# Neural-network predictions (not calculations)

| Crystal | Symmetry | Method | Remark | Result |
|---|---|---|---|---|
| C₁₆H₁₄N₄O(101) surface | P2₁ | ML-DFT (r2SCAN) | - | surface energy σ 0.1 J/m^2 |
| Ca₄MnSe₅ | I4̄ | ML-r2SCAN+rVV10 | without LO-TO splitting | ω_max(Γ) 229 cm⁻¹ |
| osmium dioxide on a germanium(001) substrate | - | ML-r2SCAN with HSE06 band edges | this method failed a lab check | n-type Schottky barrier height 0.5 eV |
| Na₂RuCl₆ | C2/m | ML-r2SCAN+rVV10 | - | electron band mass 16 m0 |